Within ML-HSE06, Li on Mg's site in MgGeO3 (Pbca) (remark: further charges may be stable) is found to have an acceptor ionization energy (-/0) of 1.1 eV.

Substitutional scandium on the mercury site in PtHg₂CuInSe₆ (P1) was studied in ML-r²SCAN+rVV10 with HSE06 band edges (remark: further charges may be stable), where its acceptor ionization energy (-/0) equals 0.7 eV.

A nitrogen-on-fluorine antisite in Zn₂NF (I4₁/amd) was studied in ML-DD-RSH-CAM (remark: further charges may be stable), where its acceptor ionization energy (-/0) equals 1.5 eV.

Within ML-HSE06, a hydrogen monovacancy in hydrohalite (NaCl·2H₂O) (remark: further charges may be stable) is found to have an acceptor ionization energy (-/0) of 2.1 eV.

Within ML-DD-RSH-CAM, Sb vacancy in MgSiAsSb (Cc) (remark: further charges may be stable) is found to have an acceptor ionization energy (-/0) of 0.7 eV.

Interstitial Ge in MgGeN2 (Pna21) was studied in ML-r²SCAN with HSE06 band edges (remark: further charges may be stable), where its acceptor ionization energy (-/0) equals 3.5 eV.

Substitutional silicon on the vanadium site in V₂Li₅N₅ (C2/m) was studied in ML-DD-RSH-CAM (remark: further charges may be stable), where its acceptor ionization energy (-/0) equals 0.9 eV.

Mg on In's site in In3AlO6 (R-3) was studied in ML-r²SCAN with HSE06 band edges (remark: further charges may be stable), where its acceptor ionization energy (-/0) equals 1.1 eV.

Within ML-r²SCAN+rVV10 with HSE06 band edges, S vacancy in Ag2Fe2Te3S (C2) (remark: further charges may be stable) is found to have an acceptor ionization energy (-/0) of 0.8 eV.

N on S's site in Ag2CdSnS4 (Pc) was studied in ML-HSE06 (remark: further charges may be stable), where its acceptor ionization energy (-/0) equals 0.7 eV.

Within ML-DD-RSH-CAM, substitutional niobium on the hafnium site in HfOS (P2₁3) (remark: further charges may be stable) is found to have an acceptor ionization energy (-/0) of 2.7 eV.

O vacancy in Sr2MgC6O6Br6 (R-3) was studied in ML-HSE06 (remark: further charges may be stable), where its acceptor ionization energy (-/0) equals 4.2 eV.

Within ML-r²SCAN with HSE06 band edges, an arsenic monovacancy in ordered In₀.₂₅Al₀.₇₅As (P4̄3m) (remark: further charges may be stable) is found to have an acceptor ionization energy (-/0) of 1.3 eV.

Substitutional nitrogen on the sulfur site in LiEuSiAgS₄ (P1̄) was studied in ML-HSE06 (remark: further charges may be stable), where its acceptor ionization energy (-/0) equals 0.7 eV.

Within ML-r²SCAN with HSE06 band edges, interstitial polonium in NbLi₅Po₅ (C2/m) (remark: further charges may be stable) is found to have an acceptor ionization energy (-/0) of 0.6 eV.

C on O's site in Ba4Bi2O (I4mm) was studied in ML-r²SCAN+rVV10 with HSE06 band edges (remark: further charges may be stable), where its acceptor ionization energy (-/0) equals 0.5 eV.